Estimates from a network trained on simulations for possibly hypothetical materials (not simulated directly).

| Formula | Space group | System | Functional | Remark | Result |
|---|---|---|---|---|---|
| Sc6ZrSn | P4/mmm | - | ML-DFT (r2SCAN) | - | bulk modulus B0 64 GPa |
| CdInAsS | R3m | interstitial H | ML-hybrid DFT (HSE06) | further charges may be stable | E(0/+1) - E_VBM 0.92 eV |
| YAsO3 | Pnma | - | ML-HSEsol | - | estimated electronic band gap 4.06 eV |
| Sn4C | P1 | (010) surface | ML-RPBE | - | N adsorption energy (RPBE) 0.95 eV |
| (130) ZrS3 surface | Cmcm | - | ML-r²SCAN+rVV10 | - | surface energy γ 0.38 J m-2 |
| Sr3InN3 | P6_3/m | native In interstitial | ML-r²SCAN with HSE06 band edges | further charges may be stable | E(0/+1) - E_VBM 1.25 eV |
| Ba2PtO3 | Imm2 | (130) surface | ML-DFT (r2SCAN) | - | IP 2.62 eV |
| Sb2Te(0001) (P-3m1)/Ag2ZnSnS4(110) (I-42m) | - | - | ML-r²SCAN+rVV10 | this method failed a lab check | work of separation (WoS) 0.42 J m-2 |
| Ag3IF2 | Imm2 | - | ML-r²SCAN+rVV10 | - | electron effective mass 0.30 m_0 |
| PtSe2(0001) (P-3m1) deposited on ZrS2(0001) (P-3m1) | - | - | ML-r²SCAN+rVV10 with HSE06 band edges | this method failed a lab check | electron injection barrier 0.27 eV |
| Sc5Si3 deposited on Si(001), with interfacial Er | - | - | ML-r²SCAN with HSE06 band edges | this method failed a lab check; 4f levels left out | electron injection barrier 0.13 eV |
| Mg3Al8Ni7Pd4 | P4/mmm | (112) surface | ML-DFT (r2SCAN) | - | WF 4.45 eV |
| Pnma PbCl2(101) on R-3m RbYS2(10-14) | - | - | ML-r²SCAN+rVV10 | this method failed a lab check | work of separation (WoS) 0.58 J m-2 |
| Cr(110) in contact with SnO2(100) | - | - | ML-r²SCAN+rVV10 | this method failed a lab check | interfacial cleavage energy 3.60 J m-2 |
| (011) Co3Al2Ge2 surface | Immm | - | an ML model of the study of adsorption in HSE06 (starting from r²SCAN's structures) | - | Ead of H using HSE06 -0.53 eV |
| h-BN monolayer supported on Cd(10-10) | - | - | ML-r²SCAN+rVV10 with HSE06 band edges | this method failed a lab check | electron injection barrier 2.71 eV |
| La2GaSi | P2_1/m | - | ML-DFT (r2SCAN) | - | plasma energy 2.36 eV |
| Bi4Ti3O12 | Cc | - | ML-DFT (r2SCAN) | - | hole mass 4.4 m_0 |
| CdInGaS4 | I-4 | - | ML-r²SCAN+rVV10 | - | directionally averaged lattice thermal conductivity κl at room temperature for a monoisotopic composition (Peierls–Boltzmann equation, r2SCAN) 6.4 W/m·K |
| bcc Ta | - | dilute Rh dopant | ML-DFT (r2SCAN) | - | solution energy referenced to the solute's elemental chemical potential -1.49 eV |
| P-4m2 AlGaAs2(112) [zincblende (110)] on F-43m CuCl(100), fit 2 | - | - | ML-r²SCAN+rVV10 with HSE06 band edges | - | valence band step from CuCl to AlGaAs2 0.54 eV |
| TiO(WO4) | C2/c | (010) slab | ML-r²SCAN+rVV10 | - | IP 8.17 eV |
| InAsP (93.75% P)/InAlP (87.5% In) heterojunction, (110) orientation, at the in-plane lattice constant of GaSb | - | - | ML-HSE06 + spin-orbit coupling | this method failed a lab check | valence band step from In0.875Al0.125P to InAs0.0625P0.9375 0.03 eV |
| RaCa2S3 | P21/m | - | ML-hybrid DFT (HSE06) | - | estimated electronic band gap 3.04 eV |
| BaLaBS4 | P2_1/m | - | ML-DFT (r2SCAN) | - | shear modulus μ 22.1 GPa |
| Pmn21 Cu2ZnSiS4(010) on Fd-3m Ge(100) | - | - | ML-r²SCAN+rVV10 with HSE06 band edges | - | valence band step from Ge to Cu2ZnSiS4 -1.34 eV |
| La4Te3S4 | C2/m | - | ML-r²SCAN+rVV10 | - | electron effective mass 0.64 m_0 |
| Cd4OS3 | Pmn2_1 | substitutional Au on the Cd site | ML-hybrid DFT (HSE06) | further charges may be stable | E(0/+1) - E_VBM 0.59 eV |
| amorphous Bi–Si–O–N (35.4 at.% Bi, 7.8 at.% Si, 33.6 at.% O and 23.3 at.% N) | - | - | ML-r²SCAN with HSE06's shift | a learned potential made the glass; this method failed a lab check | estimated Tauc band gap 2.49 eV |
| CuNi2O4 | I4/mmm | - | ML-DFT (r2SCAN) | without LO-TO splitting | highest-frequency Γ mode without LO–TO splitting 648 cm-1 |
| SiGe (81.25% Ge)/SiGe (37.5% Ge) heterojunction, (001) orientation, at the in-plane lattice constant of Ge | - | - | ML-HSE06 + spin-orbit coupling | this method failed a lab check | valence band step from Si0.625Ge0.375 to Si0.1875Ge0.8125 0.23 eV |
| amorphous Ti–Al–O (23.6 at.% Ti, 11.6 at.% Al and 64.7 at.% O) | - | - | ML-r²SCAN with HSE06's shift | a learned potential made the glass; this method failed a lab check | estimated Tauc band gap 4.10 eV |